Machine-learning estimates, not calculations

| formula | theory | remark | result |
|---|---|---|---|
| Ti(0001) on TiO2(110) (rutile structure) | surrogate r2SCAN+rVV10 | this method failed a lab check: a work of adhesion's change between two substrates | interface separation energy 3.76 J/m² |
| Ca2Pt3O8(0001) with a Ba2BiSbO6(10-11) overlayer | surrogate r2SCAN+rVV10 | - | work of separation per unit area 1.5 J/m² |
| BaPd(010) with a Ta5B6(010) overlayer | surrogate r2SCAN+rVV10 | - | work of separation per unit area 1.93 J/m² |
| Bi2O2Te(112) with a SrTl(110) overlayer | surrogate r2SCAN+rVV10 | this method failed a lab check: work of separation | work of separation per unit area 1.48 J/m² |
| I41/amd Sn(100) on I41md NbP(101) | surrogate r2SCAN+rVV10 | - | work of separation per unit area 1.96 J/m² |
| P4/nmm TaMoN(001) on P21/m HfTe3(001) | surrogate r2SCAN+rVV10 | - | work of separation per unit area 1.4 J/m² |
| SiO2(110) [I-42d] with a MoGe2(101) overlayer | surrogate r2SCAN+rVV10 | this method failed a lab check: work of separation | work of separation per unit area 1.52 J/m² |
| SrAg5(10-10) with a Sn(110) overlayer | surrogate r2SCAN+rVV10 | - | work of separation per unit area 1.61 J/m² |
| Pd(001)–TiC(110) interface | surrogate r2SCAN+rVV10 | this method has passed no lab check, and failed one on pairs that react | interface separation energy 4.34 J/m² |
| Hf3Si2(100) with a TaN(10-10) [P-62m] overlayer | surrogate r2SCAN+rVV10 | - | work of separation per unit area 4.03 J/m² |
| ThSiO4(110) with an InOF(011) overlayer | surrogate r2SCAN+rVV10 | - | work of separation per unit area 1.46 J/m² |
| Fm-3m Cu(110) on Pm-3m ThRh3(111) | surrogate r2SCAN+rVV10 | - | work of separation per unit area 3.37 J/m² |
| NdOBr(001) with a CoAl(110) overlayer | surrogate r2SCAN+rVV10 | this method failed a lab check: work of separation | work of separation per unit area 0.32 J/m² |
| Ir(111)–W2B(101) interface | surrogate r2SCAN+rVV10 | this method has passed no lab check, and failed one on pairs that react | interface separation energy 5.57 J/m² |
| HfB12(100) with a Cu(110) overlayer | surrogate r2SCAN+rVV10 | - | work of separation per unit area 3.34 J/m² |
| Cu3VS4(110) with an ErMg(110) overlayer | surrogate r2SCAN+rVV10 | this method failed a lab check: work of separation | work of separation per unit area 2.42 J/m² |